Estimates, from a fitted model

For each compound: ML-estimated Debye temperature [K]; ML-estimated shear modulus μ [GPa]; ML-estimated incompressibility [GPa]; ML-estimated enthalpy of formation from the elements [eV/atom]
Ba-Sr-Pb compound Ba₀.₇₁Sr₀.₂₉Pb₃ is 129 16.5 34.3 -0.45
Cu-Re compound Cu₃Re₇ is 391 137 279 0.06
Ta4Te16Pt3 is 164 21.5 42.6 -0.36
C0.3B0.7 is 1402 180 229 -0.13
tungsten molybdenum boride W₀.₈₅Mo₀.₁₅B₄.₂ is 800 236 273 -0.25
tantalum nickel nitride Ta₈NiN₁₀ is 479 160 321 -1.1
Ni3AgSi4 is 423 64 149 -0.31
BaFe₂Te₂O is 198 20.0 38.4 -1.2
Y2IrSn8 is 222 35.8 72 -0.51
yttrium erbium titanium antimonide Y₂.₉₂Er₀.₀₈TiSb₅ is 265 41.1 73 -1.0
La-Pt-Ga compound LaPtGa₃ is 264 40.8 99 -0.8
BiMnO(AsO₄) is 309 33.3 60 -1.6
magnesium iridium phosphide Mg₂Ir₁₂P₇ (space group Pnma) is 274 72 236 -0.51
Ca-Tl-Cu compound CaTlCu₄ is 249 32.9 86 -0.13
Ca-Sn compound Ca₃Sn₂ is 258 24.1 39.8 -0.70
Mg₀.₀₅Zn₁.₉₅As₂O₇ is 405 38.5 86 -1.6
niobium vanadium tantalum carbide NbVTaC is 420 113 227 -0.46
Fe1.8Ni0.2B is 594 113 216 -0.25
Y-Ni-Co compound Y₂Ni₂Co is 274 32.8 96 -0.34
TiTe5Pd is 173 17.3 37.2 -0.48
Ca-Ni-Al compound CaNi₄Al₈ is 513 69 112 -0.50
Ti-Yb-Ta compound TiYbTa is 185 30.1 74 0.01
LaIr4Sb12 (space group Im-3) is 255 56 106 -0.47
V-Al-Pt compound VAlPt₂ is 271 72 222 -0.67
MoC₂B₂ is 854 209 296 -0.19
Cd₃Si₂Ag₆O₁₀ is 231 20.1 95 -1.3
scandium copper silicide ScCuSi is 501 77 117 -0.70
Li-La-Pr-Ag compound Li₂La₀.₈Pr₀.₂Ag₀.₄ is 206 12.2 28.2 -0.09
Rb-Ga-Pb compound Rb₅GaPb₈ is 114 8.2 17.6 -0.26
LiScP is 506 54 73 -1.2
vanadium molybdenum nitride V₃Mo₅N₇ is 692 200 347 -0.75
Au₂B₂Pr is 269 51 135 -0.45